According to ML-DFT (r2SCAN), Ni2BaSi2 (P4/nmm, #129) has a mean phonon frequency of 191 cm-1.
At the ML-DFT (r2SCAN) level, lanthanum(III) tungstate (C222, #21) shows a mean phonon frequency of 364 cm-1.